1. Ga2AsP channel with an Al0.6Ta0.4O1.9 dielectric: ML-r2SCAN with hybrid band edges (remark: a learned potential made the glass; this method failed a lab check) conduction band offset (Al0.6Ta0.4O1.9 relative to Ga2AsP) 1.40 eV
2. glassy Si0.57Al0.24Li0.14Ti0.05O1.67: ML-r2SCAN+rVV10 (remark: a learned potential made the glass) density ρ 2.46 g/cc
3. monoclinic CrAs4PdO12 (space group C2, monoclinic): ML-r2SCAN+rVV10 electron effective mass m* 5.2 m_e
4. Rh (space group Fm-3m), dilute V solute: ML-r2SCAN meta-GGA enthalpy of dissolution of the solute from its elemental form -1.73 eV
5. CaScAsO (space group P63mc): ML-HSE06 hybrid DFT optical permittivity ε_opt 7.21
6. orthorhombic TiSn2O6 (space group Pnnm, orthorhombic), neutral missing O atom, O-rich: ML-r2SCAN meta-GGA E_form 4.30 eV
7. orthorhombic Mn6RhSc (space group Amm2, orthorhombic), (010) slab: ML-r2SCAN meta-GGA surface energy per unit area 1.68 J m-2
8. FeCo2Si/4H-SiC (000-1) Schottky junction: ML-r2SCAN with HSE06 band edges (remark: this method failed a lab check) n-type Schottky barrier 1.29 eV